Br on Se's site in TbGeSe3 (P21/c) was studied in ML-r2SCAN+rVV10 with HSE06 band edges (remark: further charges may be stable; 4f levels left out), where its trap level E<sub>t</sub> − E<sub>v</sub> (0/+) equals 1.57 eV.